In2 Pt1 (Immm) / ML-r2SCAN, quasi-harmonic to first order / mean linear thermal expansion at 300 K by r2SCAN: 13 10⁻⁶/K
Ag3 Pt3 Sn2 (P-6m2) / ML-r2SCAN, quasi-harmonic to first order / mean linear thermal expansion at 300 K by r2SCAN: 16 10⁻⁶/K
Fe1 Ga1 Mn1 (P3m1) / ML-r2SCAN, quasi-harmonic to first order / mean linear thermal expansion at 300 K by r2SCAN: 16 10⁻⁶/K
HoAgSe2 (P212121) / ML-r2SCAN+rVV10 / mean linear thermal expansion at 300 K: 12 ppm/K
Ca1 O6 Ta2 (P42/mnm) / ML-r2SCAN / mean linear thermal expansion at 300 K: 5 ppm/K
InSnSbO6 (Cmmm) / ML-r2SCAN, quasi-harmonic to first order / mean linear thermal expansion at 300 K by r2SCAN: 4 10⁻⁶/K
Li6 Ni1 O20 Ti8 (P3m1) / ML-r2SCAN / mean linear thermal expansion at 300 K: 11 ppm/K
Co1 Ir1 Sc2 (Cmcm) / ML-r2SCAN, quasi-harmonic to first order / mean linear thermal expansion at 300 K by r2SCAN: 10 10⁻⁶/K